Estimated by a model fitted to DFT

AlN (aluminum nitride), lithium substitutional on aluminum neighboring a lithium interstitial; ML-estimated HSE06 (remark: shallow levels aren't counted); charge-state transition level (1+/0) referenced to the VBM 0.58 eV
β-gallium oxide in C2/m, No. 12, tin substitutional on gallium neighboring a manganese interstitial; ML-predicted HSE06 (remark: shallow levels aren't counted); charge-state transition level (3+/2+) referenced to the VBM 2.18 eV
monoclinic hafnium oxide in P2₁/c, No. 14, sodium substitutional on hafnium neighboring a vacant hafnium site; ML-HSE06 (remark: shallow levels aren't counted); charge-state transition level (3-/5-) referenced to the VBM 2.52 eV
α-quartz SiO2 in P3221, interstitial C next to interstitial Cu; estimated HSE06 (remark: shallow levels aren't counted); charge-state transition level (1+/0) referenced to the VBM 3.51 eV